Formula; Symmetry; Case; Theory; Ionization potential (IP) [eV]
YAlCO (11-20); P63mc; -; ML-r2SCAN+rVV10; 3.89
H4Pb2C2OF2 (010); Imm2; -; ML-r2SCAN+rVV10; 5.28
Tl2HgCl4 (001); Pnma; -; ML-r2SCAN+rVV10; 6.58
Ba3Ga2O6; I4/mmm; (001) surface; ML-r2SCAN+rVV10; 3.72
HgGaS3 (11-20); P61; -; ML-r2SCAN+rVV10; 5.88
Cr2ZrO8; P-3m1; (10-13) surface; ML-r2SCAN+rVV10; 8.64
CaZnSe2 (011); C2; -; ML-r²SCAN; 5.56
KBeScS3 (041); Cmcm; -; ML-r²SCAN; 5.33
Aurivillius-phase CaBi2Ta2O9 (110); Cmc21; -; ML-r²SCAN; 6.48
Ni7Co2O9 (111); Fm-3m; -; ML-r²SCAN; 4.30
NaInGeO4; Imma; (001) surface; ML-r²SCAN; 6.10
Li5TiN3 (10-2); P21/c; -; ML-r²SCAN; 3.28
C15H15NO2 (011); P-1; -; ML-r²SCAN; 5.37
CuGaSi2O6 (11-1); C2/c; -; ML-r²SCAN; 5.81
K2Li2NpSe4; C2/m; (221) surface; ML-r²SCAN; 4.43
AlSn2Si2TaO12 (010); Cmm2; -; ML-r²SCAN; 7.65